Surrogate-model predictions for materials that may not exist (not simulated directly).

We ran ML-r²SCAN on La<sub>2</sub>NiF (Fm-3m, #225) and found that its plasma frequency is 3.83 eV.
When In0.3125Ga0.6875As0.75Sb0.25/In0.375Ga0.625As on In0.875Al0.125As(001) is calculated with ML-HSE06 + spin-orbit coupling (remark: this method failed a lab check), the valence band lineup (first layer measured from the second layer) is 0.15 eV.
We ran ML-r2SCAN with hybrid band edges on amorphous Pr<sub>0.7</sub>Ga<sub>0.3</sub>O<sub>1.5</sub> on top of Ge<sub>7</sub>Sn (remark: a learned potential made the glass; this method failed a lab check; 4f levels left out) and found that its conduction band offset (insulator minus the semiconductor) is 2.77 eV.
We ran an ML model of the study of adsorption in HSE06 (starting from r2SCAN's structures) on the (112) surface of Mg15ZnSe8S8 (Fmm2) and found that its HSE06 adsorption energy of H is 1.60 eV.
When LaRh<sub>4</sub>Ir<sub>2</sub> (I4/mmm, #139) is calculated with ML-r²SCAN, the plasma frequency is 4.67 eV.
We ran an ML model of a dielectric-dependent hybrid + spin-orbit coupling on the junction between PbTiO<sub>3</sub> and CaZr<sub>0.5</sub>Ge<sub>0.5</sub>O<sub>3</sub> (substrate: NdGaO<sub>3</sub>(001)) (remark: this method failed a lab check) and found that its valence band lineup (first layer measured from the second layer) is 1.79 eV.
We ran ML-r2SCAN+rVV10 on Li<sub>5</sub>Tc<sub>2</sub>Sn<sub>8</sub>Ge<sub>3</sub>Ir<sub>3</sub> (P4mm, #99) and found that its predicted E<sub>gap</sub> is 0.00 eV.
When Ba<sub>2</sub>Pt<sub>6</sub>SiAs (R-3m, #166) is calculated with ML-r²SCAN, the plasma frequency is 3.30 eV.
When a Nb<sub>2</sub>AlC/Ga<sub>2</sub>AsSb(110) stack is calculated with ML-r2SCAN with HSE06 band edges (remark: this method failed a lab check), the electron Schottky barrier is -0.07 eV.
We ran an ML model of a dielectric-dependent hybrid + spin-orbit coupling on β-Al0.75In0.25GaO3/β-AlGaO3 on β-Al1.5Ga0.5O3(−201) (remark: this method failed a lab check) and found that its conduction band lineup (second layer measured from the first layer) is 0.45 eV.
When a (001) slab of Ta<sub>11</sub>Ni<sub>4</sub> (P4<sub>2</sub>/mnm, #136) is calculated with ML-r²SCAN, the workfunction is 4.16 eV.
When the interface between Rh(111) and Ti-ended 211 MAX-type Ti<sub>2</sub>SnC(0001) is calculated with ML-r2SCAN+rVV10 (remark: this method failed a lab check), the work of separation W<sub>sep</sub> is 6.11 J/m^2.
We ran ML-r2SCAN+rVV10 on glassy Zn<sub>0.52</sub>Si<sub>0.48</sub>O<sub>1.48</sub> (remark: a learned potential made the glass) and found that its Young's modulus is 74 GPa.
We ran ML-r2SCAN+U on CaZnB<sub>2</sub>O<sub>5</sub> (Pnma, #62) and found that its electron effective mass is 0.53 mₑ.
We ran ML-r²SCAN on LiSr<sub>2</sub>H<sub>3</sub>(BH<sub>4</sub>)<sub>2</sub> (I-4, #82) and found that its formation energy per atom is -0.43 eV atom⁻¹.
When v<sub>Se</sub> in SmPSe<sub>3</sub>S (P-1, #2) (in the growth that favours it most) is calculated with ML-r2SCAN+rVV10 with HSE06 band edges (remark: further charges may be stable), the midgap formation energy is 1.05 eV.